{"compound": "AuGe2In3Y3", "space_group": "P-62m", "system": "neutral Ge vacancy (VGe), Ge-rich", "method": "ML-r2SCAN", "change in total magnetic moment [μ_B]": 0.00}
{"compound": "Ti3NiAl2S", "space_group": "Fd-3m", "system": "neutral Ni vacancy, Ni-rich", "method": "ML-r2SCAN", "change in total magnetic moment [μ_B]": 0.00}
{"compound": "Lu2MoO6", "space_group": "C2/c", "system": "neutral Lu vacancy (VLu), Lu-rich", "method": "ML-r2SCAN", "change in total magnetic moment [μ_B]": 1.03}
{"compound": "Ir8La3Sc", "space_group": "R3m", "system": "neutral Sc vacancy (VSc), Sc-rich", "method": "ML-r2SCAN", "change in total magnetic moment [μ_B]": 0.00}
{"compound": "Co2B", "space_group": "I4/mcm", "system": "neutral B vacancy, B-rich", "method": "ML-r2SCAN", "change in total magnetic moment [μ_B]": 1.50}
{"compound": "Mn3O47Sb3V14", "space_group": "I-43m", "system": "neutral vanadium vacancy (Vac_V), V-rich", "method": "ML-r²SCAN+U", "change in total magnetic moment [μ_B]": -2.55}
{"compound": "CaLuS6ScZr", "space_group": "C2", "system": "neutral Sc vacancy (VSc), Sc-rich", "method": "ML-r²SCAN+rVV10", "change in total magnetic moment [μ_B]": 0.91}
{"compound": "Hg2Si", "space_group": "Fddd", "system": "neutral Hg vacancy (VHg), Hg-rich", "method": "ML-r2SCAN", "change in total magnetic moment [μ_B]": 0.00}
{"compound": "molybdenum dioxide", "space_group": "P4_2/mnm", "system": "neutral Mo vacancy (VMo), Mo-rich", "method": "ML-r²SCAN+U", "change in total magnetic moment [μ_B]": -5.46}
{"compound": "C5A3 (pentacalcium trialuminate)", "system": "neutral Al vacancy (VAl), Al-rich", "method": "ML-r2SCAN", "change in total magnetic moment [μ_B]": 0.97}
{"compound": "NiYZn", "space_group": "Pnma", "system": "neutral Y vacancy (VY), Y-rich", "method": "ML-r2SCAN", "change in total magnetic moment [μ_B]": 0.00}
{"compound": "Cl4CoF14Mn10N4", "space_group": "C2/c", "system": "neutral N vacancy (VN), N-rich", "method": "ML-r²SCAN+rVV10", "change in total magnetic moment [μ_B]": 0.96}
{"compound": "La15O16S8Se4Tc", "space_group": "Pmm2", "system": "neutral La vacancy (VLa), La-rich", "method": "ML-r2SCAN", "change in total magnetic moment [μ_B]": 0.44}
{"compound": "La15Ni8O32Sr", "space_group": "P1", "system": "neutral Sr vacancy (VSr), Sr-rich", "method": "ML-r²SCAN+U", "change in total magnetic moment [μ_B]": -1.31}
{"compound": "Ag2Al12BaP12S5Zn3", "space_group": "P1", "system": "neutral S vacancy (VS), S-rich", "method": "ML-r2SCAN", "change in total magnetic moment [μ_B]": 0.01}
{"compound": "AsTc3", "space_group": "Pm-3m", "system": "neutral Tc vacancy (VTc), Tc-rich", "method": "ML-r2SCAN", "change in total magnetic moment [μ_B]": -0.01}